Predictions of a model fitted to DFT (not first-principles results).

With ML-r²SCAN, we obtain for NbMn2Ru9 (P4/mmm, No. 123) a plasma frequency of 4.32 eV.

With ML-r²SCAN, we obtain for La2Ru3Sn3 (Pmmm, No. 47) a plasma frequency of 3.15 eV.